Rough figures, taken from calculations and perturbed at random.

At the approximate r2SCAN meta-GGA level, the unrelaxed work of separation for a-Al2O3 with a crystalline AlNb overlayer, interfacial oxygen 7 nm⁻² (remark: a learned potential made the glass) is about 1.96 J/m^2.
If approximate r2SCAN+rVV10 is used for ML phosphorene contacted by ZrSiSe, the resulting unrelaxed work of separation W_sep is about 0.05 J/m^2.
In the approximate r2SCAN meta-GGA description of crystalline TiAlN2 on amorphous Al2O3 with 2 O/nm² between them (remark: a learned potential made the glass), the unrelaxed work of separation is about 3.54 J/m^2.
Evaluating the unrelaxed work of separation W_sep for ML HfSe2 contacted by TaC(100) with approximate r2SCAN+rVV10 gives 1.14 J/m^2.
For a-HfO2 with a Ni3Ti overlayer (remark: a learned potential made the glass), the unrelaxed work of separation expected from approximate r2SCAN meta-GGA is 2.3 J/m^2.
The approximate r2SCAN meta-GGA prediction for the unrelaxed work of separation of a-HfO2 with a crystalline Ru3Zr overlayer, interfacial oxygen 2 nm⁻² (remark: a learned potential made the glass) is about 3.42 J/m^2.
Checked the approximate r2SCAN meta-GGA unrelaxed work of separation for crystalline W3TiN4 on amorphous ZrO2 with 4.5 O/nm² between them (remark: a learned potential made the glass) and got about 5.4 J/m^2.
For the unrelaxed work of separation of a-ZrO2 with a MoTl overlayer (remark: a learned potential made the glass), approximate r2SCAN meta-GGA yields about 0.5 J/m^2.
We report the approximate r2SCAN meta-GGA unrelaxed work of separation for a-SiO2 with a FeW overlayer (remark: a learned potential made the glass) as about 1.58 J/m^2.
Estimated unrelaxed work of separation W_sep for ML PdS2 contacted by ZrTe2 (approximate r2SCAN+rVV10): about 0.2 J/m^2.
For reference, the approximate r2SCAN meta-GGA unrelaxed work of separation for crystalline Mo3WN4 on amorphous HfO2 (remark: a learned potential made the glass) is 2.84 J/m^2.
With exchange and correlation described by approximate r2SCAN meta-GGA, the unrelaxed work of separation for a-ZrO2 with an Ir3Hf overlayer (remark: a learned potential made the glass) is about 2.57 J/m^2.
Estimated unrelaxed work of separation for crystalline Ta3MoC4 on amorphous Al2O3 (remark: a learned potential made the glass) (approximate r2SCAN meta-GGA): about 0.82 J/m^2.
Using approximate r2SCAN+rVV10, we find that the unrelaxed work of separation W_sep for ML MoSe2 contacted by graphite is 0.4 J/m^2.
The approximate r2SCAN meta-GGA prediction for the unrelaxed work of separation of largely disordered La3Ni on amorphous Al2O3 with 4.5 O/nm² between them (remark: a learned potential made the glass) is about 4.09 J/m^2.
For the unrelaxed work of separation of a-HfO2 with a largely disordered Tl3Nb overlayer, interfacial oxygen 2 nm⁻² (remark: a learned potential made the glass), approximate r2SCAN meta-GGA yields about 1.98 J/m^2.
